ML-r²SCAN+rVV10 with HSE06 band edges predicts that Si₂N₂O(100) (Cmc2₁) with an Al₄CO₄(110) (Cmc2₁) overlayer has a band offset VBM(Al₄CO₄) − VBM(Si₂N₂O) of 0.73 eV. ML-r²SCAN+rVV10 with HSE06 band edges gives CaSnO₃(011̄2) (R3̄) with an Ag₂O₃(010) (Fdd2) overlayer a band offset VBM(Ag₂O₃) − VBM(CaSnO₃) of 0.49 eV. ML-r²SCAN+rVV10 with HSE06 band edges predicts that CuGaS₂(110) (I4̄2d) with a Bi₂Te₂Se(0001) (R3̄m) overlayer has a band offset VBM(Bi₂Te₂Se) − VBM(CuGaS₂) of 0.15 eV. ML-r²SCAN+rVV10 with HSE06 band edges gives CaNb₂O₄(100) (Pbcm) with a NaCl(100) (Fm3̄m) overlayer, coincidence cell 2 a band offset VBM(NaCl) − VBM(CaNb₂O₄) of -4.96 eV. ML-r²SCAN+rVV10 with HSE06 band edges predicts that SrTiO₃(100) (Pm3̄m) with a CdBr₂(0001) (P6₃mc) overlayer, coincidence cell 3 has a band offset VBM(CdBr₂) − VBM(SrTiO₃) of -1.19 eV. ML-r²SCAN+rVV10 with HSE06 band edges gives TeO₂(101) (P4₁2₁2) with an YScO₃(001) (Pnma) overlayer a band offset VBM(YScO₃) − VBM(TeO₂) of -0.03 eV. ML-r²SCAN+rVV10 with HSE06 band edges predicts that 4H SiC(0001)A with a BiOCl(001) (P4/nmm) overlayer has a band offset VBM(BiOCl) − VBM(SiC) of -2.05 eV. ML-r²SCAN+rVV10 with HSE06 band edges gives Pbca ZnSb(001) on Fd-3m Si(111) a band offset VBM(ZnSb) − VBM(Si) of 0.32 eV.